Approximate values from a learned model for real and hypothetical materials (not first-principles results):

| formula | theory | remark | work of separation W_sep [J/m^2] |
|---|---|---|---|
| film of hexagonal TaS2(0001) on hexagonal MgB2(0001), coincidence cell 2 | ML-r2SCAN+rVV10 | this method failed a lab check | 2.21 |
| film of tetragonal CuGaS2(110) on cubic Pt(111) | ML-r2SCAN+rVV10 | this method failed a lab check | 2.05 |
| film of 6H SiC(10-10) on orthorhombic OsAs2(010) | ML-r2SCAN+rVV10 | this method failed a lab check | 2.61 |
| film of hexagonal TaSi2(0001) on rhombohedral Cr2O3(0001) | ML-r2SCAN+rVV10 | this method failed a lab check | 2.22 |
| R-3 CaMgC2O6(10-14) on R-3m NaYS2(0001) | ML-r2SCAN+rVV10 | this method failed a lab check | 0.42 |
| film of monoclinic Ba2TiO4(010) on cubic PbSe(100) | ML-r2SCAN+rVV10 | this method failed a lab check | 0.53 |
| film of TaN(10-10) [P-62m] on orthorhombic Na3AgO2(110) | ML-r2SCAN+rVV10 | this method failed a lab check | 2.93 |
| film of cubic V3Sb(111) on orthorhombic ZnO2H2(010) | ML-r2SCAN+rVV10 | this method failed a lab check | 2.65 |
| film of tetragonal Ga2AsP(100) [zincblende (110)] on orthorhombic Ag3PS4(100) | ML-r2SCAN+rVV10 | this method failed a lab check | 0.71 |
| film of rhombohedral Ba3P2O8(0001) on tetragonal Cu2ZnGeSe4(101) | ML-r2SCAN+rVV10 | this method failed a lab check | 0.29 |
| film of monoclinic HfTe3(001) on cubic HfN(100) | ML-r2SCAN+rVV10 | this method failed a lab check | 1.51 |
| Fm-3m Au(111) on I4/mmm Ba2ZrO4(001) | ML-r2SCAN+rVV10 | this method failed a lab check | 0.78 |
| film of cubic PtSn2(111) on cubic Si(111), coincidence cell 4 | ML-r2SCAN+rVV10 | this method failed a lab check | 1.89 |
| film of tetragonal ZrS(001) on rhombohedral Mo3Te4(10-11) | ML-r2SCAN+rVV10 | this method failed a lab check | 0.70 |
| F-43m BP(111)B on F-43m ScNiSb(100) | ML-r2SCAN+rVV10 | this method failed a lab check | 2.58 |
| film of hexagonal Ti(0001) on cubic Cs2ZrCl6(111) | ML-r2SCAN+rVV10 | this method failed a lab check | 0.80 |
| film of orthorhombic Sr3P4(100) on cubic MgSc2S4(110) | ML-r2SCAN+rVV10 | this method failed a lab check | 1.01 |
| film of orthorhombic BaTiO3(010) on trigonal SiO2(10-10) | ML-r2SCAN+rVV10 | this method failed a lab check | 3.02 |
| film of orthorhombic CaNb2O4(010) on rhombohedral AlF3(01-12) | ML-r2SCAN+rVV10 | this method failed a lab check | 0.81 |
| I4mm Pb2ZrTiO6(110) [perovskite (100)] on P4/nmm WO3(001) | ML-r2SCAN+rVV10 | this method failed a lab check | 0.62 |
| film of cubic Pd3Sn(100) on rhombohedral RbTmS2(10-14) | ML-r2SCAN+rVV10 | this method failed a lab check | 1.36 |
| film of monoclinic InNbO4(010) on cubic Li2S(111) | ML-r2SCAN+rVV10 | this method failed a lab check | 0.84 |
| Fm-3m ZrN(100) on C2/c CaAl4O7(11-1) | ML-r2SCAN+rVV10 | this method failed a lab check | 1.54 |
| Fm-3m DyH2(111) on Pm-3m Mg3NF3(100) | ML-r2SCAN+rVV10 | this method failed a lab check | 0.75 |